Estimated by a model fitted to DFT

{"formula": "monoclinic HfO2", "case": "Ba substituting for Hf next to a Hf monovacancy", "xc": "ML-estimated HSE06 hybrid DFT", "remark": "shallow levels aren't counted", "E(2-/4-) - E_VBM [eV]": 2.4}